Surrogate-model predictions

Crystal  Theory  Remark  Ideal work of separation (W_sep) [J m-2]
TiGa3 (101) (I4/mmm) deposited on SrMg (110) (Pm-3m)  ML-r2SCAN+rVV10  -  1.92
Sr (0001) (P63/mmc) deposited on YScO3 (110) (Pnma)  ML-r2SCAN+rVV10  this method failed a lab check: work of separation  1.24
Gd2BiO2 (001) (I4/mmm) deposited on DyNiSb (100) (F-43m)  ML-r2SCAN+rVV10  this method failed a lab check: work of separation  2.09
ScAlN2 (010) (Pmc21) [wurtzite (10-10)] deposited on LaInO3 (001) (Pnma)  ML-r2SCAN+rVV10  -  2.05
BN (110) (F-43m) deposited on KLaO2 (10-14) (R-3m)  ML-r2SCAN+rVV10  -  0.78
Co2FeAl (110) (Fm-3m) deposited on Y2BiO2 (101) (I4/mmm)  ML-r2SCAN+rVV10  -  1.6
Ti3Se4 (10-10) (P63/m) deposited on BaMgF4 (010) (Cmc21)  ML-r2SCAN+rVV10  this method failed a lab check: work of separation  0.75
LuMg (100) (Pm-3m) deposited on YF3 (010) (Pnma)  ML-r2SCAN+rVV10  this method failed a lab check: work of separation  1.02
I222 Ag2BaSnSe4(010) on R-3m GaGeTe(0001)  ML-r2SCAN+rVV10  -  0.25
Co2FeAl (100) (Fm-3m) deposited on CdS (10-10) (P63mc)  ML-r2SCAN+rVV10  this method failed a lab check: work of separation  1.75
R-3m LiPb(11-20) on P63/mmc AuSn(0001)  ML-r2SCAN+rVV10  -  1.65
MgWO4 (010) (P2/c) deposited on ErAuSn (110) (F-43m)  ML-r2SCAN+rVV10  -  1.07